MgMn2(VO4)2(OH)2·8H2O (space group P-1); ML-r²SCAN+U; incompressibility: 40 GPa
barium fluosilicate (BaSiF6) (space group R-3m), Al incorporated on the Si sublattice, defect formation energy minimized over growth conditions; ML-r²SCAN with HSE06 band edges (remark: further charges may be stable); ΔHf (EF = E_VBM + Eg/2): -1.7 eV